Machine-learning estimates, not calculations

estimated r2SCAN+rVV10 run on AcCl3(10-10)/Sm2O2Te(103) junction finished: W_sep = 0.5 J/m2
estimated r2SCAN+rVV10 run on Fm-3m Ir(110) on Fd-3m PrPt2(100) finished: W_sep = 4.5 J/m2
estimated r2SCAN+rVV10 run on Cmc21 Mg2PN3(100) on Pmn21 Te2SO7(110) finished: W_sep = 1.3 J/m2
estimated r2SCAN+rVV10 run on Pm-3m SrTiO3(110) on Pnma LaGaO3(001) finished: W_sep = 3.1 J/m2
estimated r2SCAN+rVV10 run on TaB2(10-11)/ZnTe(110) junction (remark: this method failed a lab check: work of separation) finished: W_sep = 0.9 J/m2
estimated r2SCAN+rVV10 run on InS(101)/ZnSiN2(100) junction finished: W_sep = 1.5 J/m2
estimated r2SCAN+rVV10 run on IrO2(100)/cubic NbN(100) junction finished: W_sep = 3.8 J/m2
estimated r2SCAN+rVV10 run on Os(0001)/Ti2AlC(0001) junction finished: W_sep = 5.7 J/m2
estimated r2SCAN+rVV10 run on Fm-3m Li2Se(111) on P63/m Si3N4(10-10) finished: W_sep = 1.8 J/m2
estimated r2SCAN+rVV10 run on Pt2Te3(0001)/Li2CeP2(0001) junction (remark: this method failed a lab check: work of separation) finished: W_sep = 0.5 J/m2
estimated r2SCAN+rVV10 run on HfSi2(010)/FeSe2(001) junction (remark: this method failed a lab check: work of separation) finished: W_sep = 2.8 J/m2
estimated r2SCAN+rVV10 run on CuAu3(100)/MoP2(111) junction finished: W_sep = 2.4 J/m2